formula, space group, system, method, IP [eV]
PbCa3Al8Sn4N16, I-4m2, (114) surface, ML-DFT-r2SCAN, 4.31